Rough figures, taken from calculations and perturbed at random

beta-Ga2O3 in #12, nitrogen dopant on an oxygen site next to a gallium vacancy (N_O–V_Ga); approximate DFT-HSE06 (remark: N_O–v_Ga can rearrange into a lower defect); transition level above valence band (+4/+3) 1.47 eV